## junction between K0.5Ag0.5NbO3 and YInO3, strained to Ba0.5Pb0.5TiO3 (001)
an ML model of a dielectric-dependent hybrid+SOC results
remark: this method failed a lab check
Ec(YInO3) - Ec(K0.5Ag0.5NbO3): 1.93 eV

## La6Be2Cu3Ni14P11 in P4mm
ML-r²SCAN results
modulus of rigidity: 66 GPa

## KOH·4H2O in P21/c, oxygen diffusion via vacancies, ion charge: -2, path: the easiest
ML-HSE06 on a learned potential's paths results
activation barrier for hopping: 0.72 eV

## amorphous SiO2/HfO2 with a mixed-oxide dipole layer (75% Po, 25% C)
ML-r²SCAN results
remark: a learned potential made the glass; this method failed a lab check; the HfO2 is largely crystalline
ΔVth: -0.958 V

## ZnGa2S4 in I-4, (100) surface
ML-r²SCAN results
surface energy γ: 0.63 J/m2

## film of crystalline AlRu on amorphous Al2O3, interfacial oxygen 2 nm⁻²
ML-r²SCAN results
remark: a learned potential made the glass; this method failed a lab check
effective work function of the metal on the dielectric: 4.48 eV

## Bi2Sb2As3Br9 in Pmm2
ML-r2SCAN+rVV10 results
predicted band-gap energy: 0.88 eV

## Pd(100) contact to monolayer Bi2Se3
ML-r2SCAN+rVV10 results
energy per unit area to separate the interface into unrelaxed slabs: 2.35 J/m2

## junction between Zn0.6875Mg0.3125S and ZnS0.125Se0.875, strained to Si0.5Ge0.5 (001)
ML-HSE06+SOC results
remark: this method failed a lab check
Ec(ZnS0.125Se0.875) - Ec(Zn0.6875Mg0.3125S): -0.21 eV

## CsNpSe2 in P63/mmc
ML-r2SCAN+rVV10 results
electron effective mass: 0.44 m_0

## SrSc6Zn3Si6Ge2 in Cmm2
ML-r²SCAN results
bare plasma frequency ωpl: 2.84 eV

## P4/mbm Nb3B2(100)/Fd-3m C(100) junction
ML-r2SCAN+rVV10 results
remark: this method failed a lab check
work of interfacial separation: 4.95 J/m2

## Mg2Si in Fm-3m, (331) surface, from the bulk band edges
ML-r²SCAN results
IP: 3.79 eV

## AlGaN2(000-1)–Fe3Si interface
ML-r2SCAN with HSE06 band edges results
remark: this method failed a lab check
Schottky barrier height for electrons: 1.54 eV

## Fe21Ge2B6 in Fm-3m
ML-r²SCAN results
B0: 185 GPa

## KCu2NbSe4 in Ama2, (111) facet
ML-r2SCAN+rVV10 results
surface energy γ: 0.35 J/m2

## GeRu2O6 in Cmmm, (010) facet
an ML model of the study of adsorption in HSE06+D4 (starting from r2SCAN's structures) results
H adsorption energy (HSE06+D4): -1.27 eV

## La3Gd5Sc2Te5O10 in Pna21, temperature: 300
ML-r²SCAN results
Tr(κL)/3 of the isotopically pure material at 300 K (BTE, r2SCAN functional): 2.24 W/(m K)

## interface between amorphous La0.7Ga0.3O1.5 and 4H-SiC
ML-r2SCAN with hybrid band edges results
remark: a learned potential made the glass; this method failed a lab check
Ec(La0.7Ga0.3O1.5) - Ec(4H-SiC): 0.18 eV

## ZrMn4Al8 in I4/mmm, (001) surface
ML-r²SCAN results
surface energy γ: 1.81 J/m2

## film of BaSb on amorphous HfO2
ML-r²SCAN results
remark: a learned potential made the glass; this method failed a lab check
effective work function of the metal on the dielectric: 3.43 eV

## Sc4Ir3Pt in P4/mmm, (001) surface
ML-r²SCAN results
vacuum work function: 4.10 eV

## Cs3Ca2PaSe6 in C2/m, calcium-on-selenium antisite defect
ML-DD-RSH-CAM results
remark: further charges may be stable
charge-state transition level (0/-) referenced to the VBM: 3.15 eV

## SrTe3 in P-421m, H on Te's site, in the growth that favours it most
ML-r2SCAN+rVV10 with HSE06 band edges results
remark: further charges may be stable
defect formation energy with EF halfway between the VBM and CBM: 1.88 eV

## W6GeN in R-3m, (0001) facet
ML-r²SCAN results
vacuum work function: 5.11 eV

## junction between Zn0.5625Mg0.4375S0.125Se0.875 and AlAs0.9375Sb0.0625, strained to GaP (001)
ML-HSE06+SOC results
remark: this method failed a lab check
Ec(AlAs0.9375Sb0.0625) - Ec(Zn0.5625Mg0.4375S0.125Se0.875): -0.25 eV

## C2H2F3KO4S in P21/c
ML-HSE06 results
predicted band-gap energy: 8.06 eV

## YTl on amorphous Al2O3
ML-r²SCAN results
remark: a learned potential made the glass
work per unit area to separate the interface without relaxation: 2.29 J/m2

## junction between Al0.125Ga0.875As and Zn0.5Cd0.5S, strained to GaAs (110)
ML-HSE06+SOC results
remark: this method failed a lab check
Ec(Zn0.5Cd0.5S) - Ec(Al0.125Ga0.875As): -0.38 eV

## 1T-TaSe2 contact to monolayer SnO
ML-r2SCAN+rVV10 results
energy per unit area to separate the interface into unrelaxed slabs: 0.24 J/m2

## CsK10As4At3Pt2 in P21/c
ML-r2SCAN+rVV10 results
predicted band-gap energy: 0.83 eV

## lutetium stannate in Fd-3m, tin monovacancy
ML-r2SCAN with HSE06 band edges results
remark: further charges may be stable
charge-state transition level (0/-) referenced to the VBM: 1.90 eV